Approximate values from a learned model for materials that may not exist (not simulated directly)

Within ML-r2SCAN+rVV10, the Nb2CS2/SnSe monolayer junction is found to have a Wad (unrelaxed) of 0.4 J/m².